Values estimated by a neural network

ML-HSE06 gives thallium magnesium zinc fluoride (Tl3Mg2ZnF9) in P-3m1 a predicted E_gap of 5.4 eV.
ML-HSE06 predicts that KTlSr2Cl6 in R3 has a predicted E_gap of 5.6 eV.
ML-HSE06 gives sodium tantalum selenide (Na3TaSe4) in P-43n a predicted E_gap of 3.2 eV.
ML-HSE06 predicts that C12H14FeN2O2S2 in P-1 has a predicted E_gap of 3.0 eV.
ML-HSE06 predicts that Al2Ge5C5N2 in R3m has a predicted E_gap of 2.3 eV.
ML-HSE06 gives K2Ba3Sr3As2O12 in R-3c a predicted E_gap of 4.1 eV.
ML-HSE06 gives BaZnOSe in P6_3mc a predicted E_gap of 3.2 eV.
ML-HSE06 gives magnesium aluminum zinc nitride (Mg5Al4Zn4N10) in P1 a predicted E_gap of 2.8 eV.
ML-HSE06 predicts that SrNd4NiAs2O12 in P-1 (remark: 4f levels left out) has a predicted E_gap of 4.0 eV.
ML-HSE06 gives C7H11ClN2NiTe in C2 a predicted E_gap of 3.4 eV.
ML-HSE06 gives Na4MnSbO6 in C2 a predicted E_gap of 2.7 eV.
ML-HSE06 predicts that Tc5ON4 in Immm has a predicted E_gap of 0.0 eV.
ML-HSE06 gives Mg3Zr2F10 in Pa-3 a predicted E_gap of 2.2 eV.
ML-HSE06 predicts that calcium tungsten oxide (Ca2WO5) in P1 has a predicted E_gap of 4.4 eV.
ML-HSE06 gives RaTiO(TeO3)2 in Ama2 a predicted E_gap of 3.6 eV.
ML-HSE06 predicts that nickel yttrium oxide (Ni6Y2O9) in R-3 has a predicted E_gap of 4.6 eV.